Estimated by a model fitted to DFT

We ran ML-predicted r2SCAN+rVV10 on Ba(110) on TiO2(101) (anatase structure) (remark: this method failed a lab check: a work of adhesion's change between two substrates) and found that its work of separation (WoS) is 1.79 J/m^2. We ran ML-predicted r2SCAN+rVV10 on hexagonal Cd(10-10)/orthorhombic Pd7Se4(010) and found that its work of interfacial separation is 2.09 J/m^2. When orthorhombic Ta5B6(010)/tetragonal MgF2(100) is calculated with ML-predicted r2SCAN+rVV10 (remark: this method failed a lab check: work of separation), the work of interfacial separation is 0.53 J/m^2. When B1 MgO(100)/NaCl-type TbN(100) is calculated with ML-predicted r2SCAN+rVV10, the work of interfacial separation is 0.59 J/m^2. When cubic Ba3SnO(110)/C49 ZrSi2(001) is calculated with ML-predicted r2SCAN+rVV10, the work of interfacial separation is 1.2 J/m^2. When hexagonal WN(0001)/cubic GeTe(111) is calculated with ML-predicted r2SCAN+rVV10 (remark: this method failed a lab check: work of separation), the work of interfacial separation is 1.85 J/m^2. We ran ML-predicted r2SCAN+rVV10 on trigonal CaZn2P2(10-11)/hexagonal GaN(11-20) and found that its work of interfacial separation is 1.13 J/m^2. We ran ML-predicted r2SCAN+rVV10 on orthorhombic Cu2GeTe3(010)/pyrochlore Bi2Ru2O7(110) and found that its work of interfacial separation is 0.81 J/m^2.